# ML estimates for known or invented materials

compound; theory; valence offset (film less substrate) [eV]
cubic OsSi(110)/trigonal CaMg2N2(0001) heterojunction; ML-r2SCAN+rVV10 with HSE06 band edges; 1.3
R-3m Bi2Se3(0001) on P42/mnm TiO2(100); ML-r2SCAN+rVV10 with HSE06 band edges; 2.4